Surrogate-model predictions

HfO2 in Pca21, complex of one Be atom in place of a host Hf atom and one Lu atom in place of a host Hf atom at nearest-neighbour separation
functional: estimated HSE06
binding energy for Be_Hf(+1) + Lu_Hf(-1) → Be_Hf–Lu_Hf(0): 1.02 eV

4H-SiC, I in interstitial configuration with charge -1
functional: estimated HSE06
kinetic barrier to long-range diffusion: 1.37 eV

diamond cubic Si in Fd-3m, Ti occupying one Si site and a single N interstitial on neighbouring sites
functional: surrogate HSE06
binding energy (positive if they attract) (Ti_Si(0) + N_i(+1) → Ti_Si–N_i(+1)): 0.74 eV

alpha-quartz SiO2 in P3221, nearest-neighbour configuration of substitutional N on the O site and Al substituting for Si
functional: ML-predicted HSE06
remark: shallow levels aren't counted
ε(+2/+1) measured down from the conduction band edge: 6.88 eV

α-Al2O3, Zn substituting for Al and substitutional Sr on the Al site on neighbouring sites
functional: ML-predicted HSE06
remark: shallow levels aren't counted
+1/0 level relative to the VBM: 0.76 eV